Estimates, from a fitted model

# ML-estimated bandgap [electronvolts]
Tl₆Sb₄S₉ = 1.67
Cd2AlNaS4 = 3.14
Bi₄Cl₃SeO₄ = 1.98
beryllium arsenide = 1.33
PbAg₂SiS₄ = 2.03
SrSbIO2 = 3.23
RbBa₄BrO₄ = 4.00
B0.99In0.01As = 1.80
RbCuZrTe2.25Se0.75 = 0.46
Ni3P1.12V0.88O8 = 2.72
ZnO₀.₉₉N₀.₀₁ = 3.24
RbMg₃Zn₄SbSe₉ = 2.10
Tl₂LiErCl₆ (Fm3̄m, no. 225) = 4.77
CO₁₄ = 3.77
I₆Mn₄Se = 3.48
Ta₅Mg₃NO₁₄ = 3.56
RbPb₂Cl₅ (I4/mcm, no. 140) = 4.36
Bi₂Gd₀.₈Y₀.₂O₄Cl = 2.37
CuB0.952S0.952N0.952Br0.048 = 2.77
BiSBr0.22Cl0.78 = 1.86
Cd3As1.18P0.82 = 0.18
CoLa₂O₆P = 2.49
GaP₀.₅₂Sb₀.₄₈ = 1.47
Sr₂CaSi₂O₇ = 6.86